Output of a DFT surrogate for materials that may not exist (not simulated directly):

## V2Pt (I4/mmm), (001) surface
ML-r²SCAN results
surface energy: 2.34 J m-2

## Ni(001) deposited on LaScO3(100)
ML-r2SCAN+rVV10 results
remark: this method failed a lab check
ideal work of separation (W_sep): 1.83 J m-2

## Lu3Hf on amorphous ZrO2
ML-r²SCAN results
remark: a learned potential made the glass; this method failed a lab check
effective workfunction Φ_eff: 3.59 eV

## Ag4Mo2O9(2-10) (No. 2)
ML-r²SCAN results
WF: 6.18 eV

## (Al2O3)0.46(GeO2)0.35(ZrO2)0.19 glass
ML-r2SCAN+rVV10 results
remark: a learned potential made the glass
density (d): 3.92 g cm⁻³

## a-Si0.8Zn0.2O1.8/Ge heterojunction
ML-r2SCAN with hybrid band edges results
remark: a learned potential made the glass; this method failed a lab check
conduction band offset (insulator relative to the semiconductor): 3.45 eV

## HfO2 (No. 14), N_i center
an ML model of the study of a defect (r2SCAN, against HSE06's band edges) results
remark: further charges may be stable
defect formation energy E_f (E_F at midgap, most favorable chemical potentials): 5.38 eV

## Ag(100) contact on Sr3Ti2O7(001)
ML-r2SCAN+rVV10 with HSE06 band edges results
remark: this method failed a lab check
electron injection barrier: 1.07 eV